# Properties predicted by machine learning for real and hypothetical materials (not first-principles results)

Q: What does ML-DFT-r2SCAN give for KSn2(AsO4)3 (space group R-3)?
A: The hole eff. mass is 10.8 m_0.

Task: estimate the ML-r²SCAN+U result for Rb3Mn3V4O16 (space group P-1).
Answer: hole eff. mass 10.4 m_0

Task: estimate the ML-DFT-r2SCAN result for NiAs3O9 (space group Cc).
Answer: hole eff. mass 7.5 m_0

Q: What does ML-DFT-r2SCAN give for Y2As4O9 (space group P-1)?
A: The hole eff. mass is 3.4 m_0.